These calculated values have been blurred a little, so none is exact.

The segregation energy from bulk GaAs that approximate HSE06 assigns to phosphorus substituted for arsenic at the interface of In₀.₂₅Ga₀.₇₅As grown on GaAs(001) (1.56×10¹⁴ per cm²) is 0.01 eV.
Note on interfacial Li_i in Si₀.₇₅Ge₀.₂₅/Si(110) (1.19×10¹⁴ per cm²) (remark: the alloy is an ordered stand-in): interfacial segregation energy (Si bulk reference) with approximate HSE06 is -0.11 eV.
Method: approximate r²SCAN; property: segregation energy from bulk Si₀.₂₅Ge₀.₇₅; structure: Ge on (001)-oriented Si₀.₂₅Ge₀.₇₅ with Al occupying Ge or Si lattice sites at the interface (0.79×10¹⁴ per cm²) (remark: the alloy is an ordered stand-in); value: about -0.14 eV.
Our approximate HSE06 estimate of the interfacial segregation energy (Si bulk reference) for C in place of Ge or Si at the interface of Ge on Si(001) (1.69×10¹⁴ per cm²) is about -0.06 eV.
Checked the approximate r²SCAN segregation energy from bulk In₀.₅Al₀.₅As for S in place of As at the interface of In0.5Al0.5As on In0.5Ga0.5As(001) (0.72×10¹⁴ per cm²) and got about -0.13 eV.
Approximate r²SCAN puts the segregation energy from bulk GaAs for O in place of As or P at the interface of In0.5Ga0.5P on GaAs(001) (0.78×10¹⁴ per cm²) at -0.52 eV.
For N in place of As or P at the interface of In0.5Al0.5As on InP(001) (1.43×10¹⁴ per cm²), the approximate HSE06 segregation energy from bulk In₀.₅Al₀.₅As is 0.27 eV.
Using approximate r²SCAN, we find that the segregation energy from bulk AlN for arsenic substituted for nitrogen at the interface of AlN grown on GaN(0001) (2.85×10¹⁴ per cm²) is -1.6 eV.
The approximate HSE06 number for the interfacial segregation energy (Ge bulk reference) of antimony substituted for germanium or silicon at the interface of Ge grown on Si(110) (1.59×10¹⁴ per cm²) is 0.0 eV.
Approximate HSE06 puts the segregation energy from bulk Si₀.₅Ge₀.₅ for interfacial Na_i in Si₀.₅Ge₀.₅/Si(111) (1.95×10¹⁴ per cm²) (remark: the alloy is an ordered stand-in) at about -0.07 eV.
The approximate r²SCAN data give the segregation energy from bulk In₀.₂₅Ga₀.₇₅As for Sc_Ga or Sc_In at the In₀.₂₅Ga₀.₇₅As/GaAs(001) interface (0.78×10¹⁴ per cm²) as about 0.1 eV.
